Learned estimates of DFT results (not simulated directly):

With ML-r2SCAN, we obtain for NbV5W6 [Immm] an elastic constant (C66) of 52.9 GPa.
Calculations on In6SrBa5 [Immm] with ML-r2SCAN yield an elastic constant (C66) of 20.7 GPa.
Calculations on ZnPdSr2N [P2_1/m] with ML-r2SCAN yield an elastic constant (C66) of 20.2 GPa.
Calculations on PdGa5Mg [P4/mmm] with ML-r2SCAN yield an elastic constant (C66) of 9.4 GPa.
Calculations on Sc2CuZn [P1] with ML-r2SCAN yield an elastic constant (C66) of 49.2 GPa.
Calculations on La2MnPt3Al4 [P-4m2] with ML-r2SCAN yield an elastic constant (C66) of 22.2 GPa.
Calculations on Zn4Ba3Sb2 [C2/m] with ML-r2SCAN yield an elastic constant (C66) of 25.4 GPa.
With ML-r2SCAN+rVV10, we obtain for AgAuBa [P4/nmm] an elastic constant (C66) of 19.9 GPa.
Calculations on MgV2O4 [P21/c] with ML-r2SCAN+U yield an elastic constant (C66) of 100.5 GPa.
With ML-r2SCAN, we obtain for TiRb2O3 [Cmcm] an elastic constant (C66) of 17.9 GPa.
With ML-r2SCAN, we obtain for BaZn(ZrN2)2 [Pbca] an elastic constant (C66) of 73.3 GPa.
Calculations on C10H6CuN4PtS4 [P4_2/mmc] with ML-r2SCAN+rVV10 yield an elastic constant (C66) of 9.3 GPa.
Calculations on Mn2Ag2Ga [C2/m] with ML-r2SCAN yield an elastic constant (C66) of 58.0 GPa.
With ML-r2SCAN, we obtain for Rh14Mg3O24 [Pc] an elastic constant (C66) of 80.6 GPa.
With ML-r2SCAN, we obtain for In4NiY [Cmcm] an elastic constant (C66) of 33.8 GPa.
With ML-r2SCAN, we obtain for In5PdSc6 [Cmmm] an elastic constant (C66) of 14.9 GPa.
Calculations on HfSe2S6 [Fdd2] with ML-r2SCAN+rVV10 yield an elastic constant (C66) of 8.0 GPa.
With ML-r2SCAN+U, we obtain for Ba10Ni2B10Pd3O30 [Pnma] an elastic constant (C66) of 33.9 GPa.
With ML-r2SCAN, we obtain for SrCo2 [I4/mmm] an elastic constant (C66) of 27.1 GPa.
Calculations on Sc2TaGe6 [C222] with ML-r2SCAN yield an elastic constant (C66) of 84.4 GPa.
With ML-r2SCAN+rVV10 and r2SCAN, we obtain for Ba2TeS5 [Cm] an elastic constant (C66) of 18.6 GPa.
Calculations on VUB4 [Pbam] with ML-r2SCAN yield an elastic constant (C66) of 228.9 GPa.
Calculations on PdBa6N [C2/m] with ML-r2SCAN yield an elastic constant (C66) of 5.2 GPa.
With ML-r2SCAN, we obtain for TaNb5IrW2 [P-1] an elastic constant (C66) of 80.7 GPa.